ML-r²SCAN gives BaCa7Al8O20 in P21/c a m_h of 9.6 mₑ.
ML-r²SCAN predicts that tetragonal ScAgSr2O4 in P4/mmm has a m_h of 1.23 mₑ.
ML-r²SCAN gives K3EuZr2N2O12 in P21/m a m_h of 8.8 mₑ.
ML-r2SCAN+rVV10 predicts that hexagonal MoK6P4 in P63mc has a m_h of 3.14 mₑ.
ML-r2SCAN+U predicts that InWO4 in C2/c has a m_h of 3.2 mₑ.
ML-r2SCAN+U predicts that triclinic Ta2Si2O7 in P-1 has a m_h of 3.9 mₑ.
ML-r²SCAN gives monoclinic W3Sc2N6 in Cm a m_h of 0.55 mₑ.
ML-r2SCAN+rVV10 gives monoclinic PdNd21SrS18Cl33 in P2/c a m_h of 3.7 mₑ.
ML-r2SCAN+rVV10 gives cubic dirubidium sulfide (Rb2S) in Fm-3m a m_h of 6.3 mₑ.
ML-r2SCAN+rVV10 predicts that rhombohedral KHSe4 in R3 has a m_h of 1.53 mₑ.
ML-r2SCAN+rVV10 predicts that monoclinic NbH4SbCl6 in C2/c has a m_h of 3.10 mₑ.
ML-r2SCAN+rVV10 predicts that monoclinic C8H12CuN4O6V2 in P21/c has a m_h of 14.3 mₑ.